ML estimates (not calculations)

the V2GeS2 homobilayer was studied in ML-r2SCAN+rVV10 (remark: this method failed a lab check), where its work of separation equals 0.41 J/m².
bilayer SnAs2S4 was studied in ML-r2SCAN+rVV10 (remark: this method failed a lab check), where its work of separation equals 0.30 J/m².
Within ML-r2SCAN+rVV10, the V2Se homobilayer (remark: this method failed a lab check) is found to have a work of separation of 0.49 J/m².
Within ML-r2SCAN+rVV10, bilayer SiSbSe (remark: this method failed a lab check) is found to have a work of separation of 0.27 J/m².